Estimates, from a fitted model

# ML-estimated bulk modulus [gigapascals]; ML-estimated formation energy [eV/atom]; ML-estimated highest phonon frequency [cm-1]; ML-estimated Debye temperature [K]
Hf₆Au: 125 -0.22 180 230
GdSc₂B₂C: 117 -0.67 760 490
Tb₄Ni₁₁Mg₂₀: 63 -0.21 310 340
BaP₆: 26.1 -0.48 520 250
K₁.₈Na₀.₂MgC₂O₆: 55 -2.16 1400 450
BeGa₂O₄: 210 -2.52 870 670
Tb3GaS6: 76 -2.00 370 290
Ir₂C: 325 0.10 610 340
hexagonal Nd₀.₉₆Gd₀.₀₄ (P6₃/mmc): 33.2 -0.05 120 160
hexagonal La₀.₈Bi₀.₂F₃ (P6₃22): 82 -3.96 490 320
CClF: 6.9 -0.66 1400 170
O₀.₃S₀.₇: 8.9 -0.48 860 190
O₅TeZr: 146 -2.24 890 510
Te0.97Se0.03: 19.7 -0.02 150 150
K₄Co₂₄: 99 0.08 310 330
Zn3RhN (Pm-3m): 136 -0.30 510 310